Estimated by a model fitted to DFT

1. Si-I, one Te atom in place of a host Si atom paired with the Ti-on-Si substitution at nearest-neighbour distance: ML-estimated HSE06 (remark: shallow levels aren't counted) ε(+2/+1) above the valence band maximum 0.66 eV
2. cubic BN, Ga on the B sublattice as a nearest neighbour of a single Na interstitial: ML-predicted HSE06 (remark: shallow levels aren't counted) thermodynamic charge transition level (+1/0) from the valence band 4.79 eV
3. C (Fd-3m), N on C's site next to interstitial Be: surrogate HSE06 binding energy (positive if they attract) (N_C(0) + Be_i(+1) → N_C–Be_i(+1)) 2.28 eV
4. bulk 2H-WSe2, Re-on-W substitution paired with substitutional Be on the W site at nearest-neighbour distance: surrogate HSE06 E_B (neutral) 1.37 eV
5. α-quartz SiO2, Cd on Si's site next to I on O's site: ML-predicted HSE06 neutral complex dissociation energy 7.24 eV
6. bixbyite In2O3, Cl_O-Y_In pair: estimated HSE06 energy gain upon Cl_O(+1) + Y_In(0) → Cl_O–Y_In(+1) -0.08 eV
7. rutile SnO2 (P42/mnm), N at an O site paired with interstitial Cu: surrogate HSE06 stabilization energy of the pair in N_O(+4) + Cu_i(+2) → N_O–Cu_i(+6) -2.17 eV
8. monoclinic HfO2, interstitial Mn next to interstitial O: ML-HSE06 (remark: shallow levels aren't counted) -2/-3 thermodynamic level below the CBM 0.88 eV
9. quartz-type GeO2, iodine on the oxygen site next to a Cr_i interstitial: ML-estimated HSE06 (remark: shallow levels aren't counted) 0/-1 ionization level above the VBM 5.4 eV
10. C-type Sc₂O₃, N on the O site neighboring the vanadium interstitial: ML-predicted HSE (remark: shallow levels aren't counted) transition level above valence band (+7/+5) 0.66 eV
11. β-Ga2O3, nearest-neighbour pair of a single Fe atom replacing Ga and substitutional Fe on the Ga site: ML-estimated HSE06 (remark: shallow levels aren't counted) location of ε(0/-1) above the valence band edge 3.83 eV
12. 4H-SiC (P63mc), N interstitial in the first coordination shell of substitutional Ga on the Si site: estimated HSE06 binding energy with pair and constituents neutral 1.59 eV
13. wurtzite GaN (P63mc), interstitial O in the first coordination shell of a single Ga interstitial: surrogate HSE06 energy gain upon Ga_i(+3) + O_i(0) → Ga_i–O_i(+3) 1.11 eV
14. θ-Al2O3 (C2/m), Ag on the Al site paired with interstitial Ni: ML-HSE06 binding energy (positive if they attract) (Ag_Al(-2) + Ni_i(0) → Ag_Al–Ni_i(-2)) 0.68 eV
15. zinc-blende InP, nearest-neighbour configuration of Ga on the P sublattice and the Sn-on-In substitution: ML-HSE06 equilibrium binding energy at the valence band's top -0.15 eV
16. InGaZnO4 (P2/m), Ag at a site normally held by Zn immediately neighbouring substitutional Sn on the Ga site, an ordered alloy: ML-HSE06 energy lowering upon pairing, Ag_Zn(0) + Sn_Ga(+1) → Ag_Zn–Sn_Ga(+1) 0.08 eV